Surrogate-model predictions

Compound	Space group	System	Theory	Result
α-quartz silicon dioxide	P3_221	V_Si-Al_Si pair	ML-estimated HSE06	Eb for Al_Si[1−] + V_Si[1−] ⇌ (Al_Si–V_Si)[2−] (positive if bound) 0.69 eV
bixbyite indium sesquioxide	Ia-3	Fe_i-Co_i pair	ML-estimated HSE06	Eb for Co_i[2+] + Fe_i[2+] ⇌ (Co_i–Fe_i)[4+] (positive if bound) -1.17 eV
zinc-blende indium(III) phosphide	F-43m	Cl_i-V_P pair	ML-predicted HSE06	Eb for Fermi level at the conduction band minimum (positive if bound) 1.1 eV
wurtzite gallium(III) nitride	P6_3mc	Hf_Ga-Be_Ga pair	ML-estimated HSE06	Eb for neutral defects (positive if bound) 3.38 eV
monoclinic zirconium oxide	-	S_O-La_Zr pair	estimated HSE06	Eb for La_Zr[1+] + S_O[6+] ⇌ (La_Zr–S_O)[7+] (positive if bound) 1.1 eV